Estimated by a model fitted to DFT

We ran ML-estimated HSE06 on a single Ca atom replacing Mo immediately neighbouring C at a site normally held by S in molybdenite (MoS2) (space group P63/mmc) and found that its binding energy (positive if they attract) (C_S(0) + Ca_Mo(0) + h⁺ → C_S–Ca_Mo(+1)) is 1.58 eV. When a S_C substitution paired with a manganese atom at an interstitial site in 4H-SiC is calculated with surrogate HSE06, the stabilization energy of the pair in S_C(0) + Mn_i(0) → S_C–Mn_i(0) is 0.86 eV. When the Nb_Si-Li_i complex in quartz (SiO2) (space group P3221) is calculated with ML-estimated HSE06, the defect-pair binding energy for Nb_Si(+1) + Li_i(+1) → Nb_Si–Li_i(+2) is -0.93 eV. We ran ML-HSE06 on Ca substituting for Sr in the first coordination shell of La occupying one Ti site in tetragonal SrTiO3 and found that its binding energy of the +1 complex is 0.13 eV. When a complex of a single Na atom replacing La and a vacant Al site at nearest-neighbour separation in rhombohedral LaAlO3 is calculated with ML-predicted HSE06, the binding energy (attraction positive) for Na_La(-2) + v_Al(-1) → Na_La–v_Al(-3) is 0.08 eV. When substitutional Sc on the Zr sublattice beside a Na_Zr substitution in monoclinic ZrO2 is calculated with ML-estimated HSE06, the binding energy associated with Na_Zr(-1) + Sc_Zr(-1) → Na_Zr–Sc_Zr(-2) is 0.19 eV. When gallium substituting for carbon beside beryllium on the carbon site in diamond (C) is calculated with ML-HSE06, the binding energy of the pair in charge state +1 is 4.86 eV. When Mn on Ga's site next to Si on As's site in cubic GaAs is calculated with ML-predicted HSE06, the binding energy of the -2 complex is -0.44 eV. When a nearest-neighbor pair of a manganese interstitial and interstitial carbon in silicon is calculated with surrogate HSE06, the binding energy for all-neutral constituents is 2.25 eV. We ran estimated HSE06 on a Ti_Be substitution paired with a Be vacancy in wurtzite BeO and found that its binding energy at E_F = the conduction band's bottom is -1.32 eV. When the Cl_N-Ga_Al complex in wurtzite AlN (space group P63mc) is calculated with estimated HSE06, the binding energy, neutral complex from neutral partners is 0.67 eV. We ran surrogate HSE06 on the Cl_i-F_i complex in hexagonal GaN and found that its fixed-charge binding energy (q = -2) is 0.31 eV.